Estimates, from a fitted model

# ML-estimated C13 [GPa]; ML-estimated volume per atom [Å³ per atom]
Be2Ti3O8, 120 10.1
iron dihydride, 72 6.2
YLiCl4, 19 24
P0.6Si0.4, 52 17.7
As3C, 25 19.4
RhAl5Ce, 54 18.4
ScSi3, 60 16.0
Fe2In, 67 14.5
Li0.2CaH1.8O2, 10 10.9
indium trihydride, 10 14.1
Ca2.25Ni0.75P2O8, 55 12.2
Cu5LaO2, 90 13.6
CrGe2, 59 14.4
Ba5P3O12F, 52 16.2
Al4B5, 29 9.9
Ca0.95Eu0.05Mg2, 15 29